ML estimates for real and hypothetical materials (not first-principles results):

ML-r2SCAN+rVV10 gives a dilute Cr solute in Sb (R-3m) a solution enthalpy referenced to the pure solute element of 1.01 eV. ML-r2SCAN+rVV10 predicts that Ga(010) on Sn-ended Ti2SnC(0001) (211 MAX structure) (remark: this method failed a lab check) has a separation work of 1.66 J/m². ML-r2SCAN+U gives Li4NiF6 (P4/mnc) a hole effective mass m_h* of 12.5 mₑ. ML-r2SCAN+rVV10 gives a Co (0001) coating on YSi (010) (remark: this method failed a lab check) a separation work of 2.71 J/m². ML-r2SCAN+rVV10 predicts that the (021) surface of Ba2ZnSb2 (Ibam) has a γ_surf of 0.59 J/m². ML-r2SCAN+rVV10 gives PbMgS2 (R-3m) a formation energy per atom of -1.12 eV per atom. ML-r²SCAN predicts that SnCd (P63/mmc) has a K_0 of 49.6 GPa. ML-r2SCAN+rVV10 on a learned potential's paths predicts that diffusion of interstitial gold in BaDyAuTe3 (C222) (ion charge: 1, path: the easiest) has a migration barrier E_m of 0.53 eV. ML-HSE06 + spin-orbit coupling predicts that the junction between In0.125Al0.75Ga0.125Sb and Ga0.25Al0.75Sb grown on GaAs0.125Sb0.875(001) (remark: this method failed a lab check) has a conduction band offset of Al0.75Ga0.25Sb with respect to In0.125Al0.75Ga0.125Sb of 0.03 eV. ML-r2SCAN+rVV10 with HSE06 band edges gives TaN (10-10) (P-6m2)/orthorhombic SrH2 (001), lattice match 3 (remark: this method failed a lab check) an n-SBH of 2.37 eV. ML-r²SCAN gives the (101) surface of Sr3TiN2 (P4/mbm) a work function Φ of 2.69 eV. ML-r²SCAN predicts that Ag3CaO2 (P31m) has a formation energy per atom of -1.11 eV per atom.